Y$_6$Dy$_2$In (Immm, #71) / ML-r2SCAN / imaginary part of the interband dielectric function at 2 eV: 17.3